Ag2CdSnS4 in I-42m, In on Cd's site; ML-HSE06 hybrid DFT (remark: further charges may be stable); transition level ε(0/+1) measured from the VBM 1.28 eV
amorphous As10Ge6Se84; ML-r2SCAN meta-GGA (remark: a learned potential made the glass); zero-frequency dielectric constant 8.7
amorphous SiO2/HfO2 with an oxide layer of 50% Gd and 50% Ba; ML-r2SCAN meta-GGA (remark: a learned potential made the glass; this method failed a lab check; the HfO2 is largely crystalline); threshold-voltage change (ΔVTH) -0.970 V
amorphous Te56Y44 oxide; ML-r2SCAN+rVV10 (remark: a learned potential made the glass); mass density (ρ) 5.34 g/cm3
NiMgCuF6 in #1; ML-r2SCAN+U; heat of formation -2.63 eV per atom
tetragonal SnO2 (110)/trigonal BaZnO2 (01-12) heterointerface; ML-r2SCAN+rVV10 with HSE06 band edges; valence band offset (SnO2 relative to BaZnO2) -1.30 eV
NbCu3OS3 in #160; ML-r2SCAN meta-GGA (remark: without LO-TO splitting); highest Γ-point phonon frequency 658 cm-1
ordered Ba0.5Sr0.5AgTeF in #99, O-for-F substitution; ML-DD-RSH-CAM (remark: further charges may be stable); transition level ε(−1/0) measured from the VBM 0.10 eV